Estimated by a model fitted to DFT

- baddeleyite-type hafnium(IV) oxide, K substituting for Hf paired with Ta substituting for Hf: ML-predicted hybrid DFT (HSE06) association energy ((K_{Hf}-Ta_{Hf}) (q = 0) formed from K_{Hf} (q = -1) + Ta_{Hf} (q = +1), isolated defects minus complex) 0.49 eV